Estimates, from a fitted model

For each compound: ML-estimated melting point [K]; ML-estimated Debye temperature [K]
RbP₇ is 750 240
BrCl5 is 189 142
AsI₃O is 438 119
Co₂CO₄ is 1396 499
Fe₃NdK₃Cl₁₂ is 780 212
Na₂Te₃ is 687 155
HoB6 is 2683 614
Mn₃Sb₂O₆ is 1299 306